Estimates, from a fitted model

For each compound: ML-estimated electrical resistivity [μΩ cm]; ML-estimated CTE [10⁻⁶/K]
Sc$_3$ZnN | 74 9
NdInPt [P63mc] | 77 13
SbOs | 84 8
Ba2Os3O9 | 530 8
LuBi$_3$ | 46.3 17
Sr(InSi)$_2$ [I4/mmm] | 65 14
CaRuIn | 87 14
Ta$_2$Al$_{0.93}$Sn$_{0.07}$C | 27.9 7.7